These calculated values have been blurred a little, so none is exact

When a complex of a Li-for-Ga substitution and a Zn-for-Ga substitution in beta-Ga$_{2}$O$_{3}$ [C2/m, monoclinic] is calculated with approximate HSE06 (remark: the host may rearrange around Li_Ga–Zn_Ga(+1)), the complex binding energy for (Li$_{\mathrm{Ga}}$–Zn$_{\mathrm{Ga}}$) (q = +1) from Li$_{\mathrm{Ga}}$ (q = +1) + Zn$_{\mathrm{Ga}}$ (q = 0) (energy released on pairing) is 1.02 eV.

We ran approximate HSE06 on a complex of a Mo-for-W substitution and a P-for-Se substitution in 2H-WSe$_{2}$ [P6$_{3}$/mmc, hexagonal] and found that its complex binding energy for neutral pair from neutral constituents (energy released on pairing) is 0.17 eV.

We ran approximate HSE06 on a complex of a C-for-O substitution and a La-for-Hf substitution in monoclinic HfO$_{2}$ [P2$_{1}$/c, monoclinic] and found that its complex binding energy for (C$_{\mathrm{O}}$–La$_{\mathrm{Hf}}$) (q = 0) from C$_{\mathrm{O}}$ (q = +1) + La$_{\mathrm{Hf}}$ (q = -1) (energy released on pairing) is 0.83 eV.

We ran approximate HSE06 on a complex of an Al-for-Si substitution and a B-for-Si substitution in 3C-SiC (remark: Al_Si(0) may not be converged) and found that its complex binding energy for Fermi level at the valence band maximum (energy released on pairing) is 0.45 eV.

We ran approximate HSE06 on a complex of a N-for-P substitution and an interstitial H atom in zinc-blende InP [F$\bar{4}$3m, cubic] and found that its complex binding energy for neutral pair from neutral constituents (energy released on pairing) is 1.11 eV.

We ran approximate HSE06 on Al on Ga's site next to N on O's site in InGaZnO4 [P2/m] (an ordered alloy) and found that its complex binding energy for neutral pair from neutral constituents (energy released on pairing) is -0.23 eV.

We ran approximate HSE06 on Al on Si's site next to a vacancy of O in Si2N2O [Cmc21] and found that its complex binding energy for neutral pair from neutral constituents (energy released on pairing) is 1.83 eV.

When an arsenic–indium divacancy in CuAu-I ordered InGaAs$_{2}$ [P$\bar{4}$m2, tetragonal] (an ordered alloy) is calculated with approximate HSE06 (remark: v_In can rearrange into a lower defect), the complex binding energy for neutral pair from neutral constituents (energy released on pairing) is 2.41 eV.